Machine-learning estimates, not calculations

* HfO2 (space group Pca21), Cd on Hf's site next to interstitial O: estimated HSE06 (remark: shallow levels aren't counted) location of ε(+2/0) above the valence band edge 0.84 eV